Neither calculated nor measured, every value below is a machine-learned model's estimate of what the named method would find. Some random noise has been added.

Applied to the Pd_i defect at an interface site in the Hf5Si3/Ge(110) stack (remark: an idealized interface), ML-DFT (r2SCAN) gives the bulk-to-interface transfer energy (dopant energy at the best interface site minus that in the semiconductor) as about -1.80 eV.
We report the ML-DFT (r2SCAN) segregation energy (minimum dopant energy over interface sites minus its energy within the semiconductor) for an interstitial Pd atom in the interfacial region of amorphous Sn0.6Zn0.4O1.6/Si(100) (remark: an idealized interface; a learned potential made the glass) as about -0.19 eV.
The best-site segregation energy obtained with ML-DFT (r2SCAN) for an interstitial Cr atom placed at the VN-on-Si(100) interface (remark: an idealized interface) is about -1.8 eV.
If ML-DFT (r2SCAN) is used for Te at a site normally held by Ge at the interface that Ge(100) forms with RhSi (FeSi type) (remark: an idealized interface), the resulting segregation energy is -2.12 eV.
When one H atom in an interstitial position at the interface that SiGe(100) forms with ZrGe (remark: an idealized interface) is treated with ML-DFT (r2SCAN), the segregation energy (final minus initial energy as the dopant leaves the semiconductor interior for the best interface site) is about -1.8 eV.
The segregation energy (dopant energy at the best interface site minus that inside the semiconductor) obtained with ML-DFT (r2SCAN) for an extra Fe atom between lattice sites at the HfSi2 (C49)/Ge(110) interface (remark: an idealized interface) is about -3.7 eV.
In this work, the interface segregation energy (lowest-energy interface site minus semiconductor bulk site) for an interface between Ti5Si3 and SiGe(100) containing substitutional S (remark: an idealized interface) at the ML-DFT (r2SCAN) level is about -3.5 eV.
The dopant segregation energy (best interface site relative to the semiconductor interior, negative if the interface is preferred) that ML-DFT (r2SCAN) assigns to an interstitial Mo atom at the Si(110) face beneath a layer of Mo3Si (remark: an idealized interface) is about -2.49 eV.
With the ML-DFT (r2SCAN) functional, the interface segregation energy for As substituting for Ge at the Ge(100) face beneath a layer of PdIn (remark: an idealized interface) works out to -1.30 eV.
Next is one N atom in place of a host Si atom in the interfacial region of Rh2Sb/Si(100) (remark: an idealized interface), where ML-DFT (r2SCAN) puts the segregation energy per dopant atom at -1.69 eV.
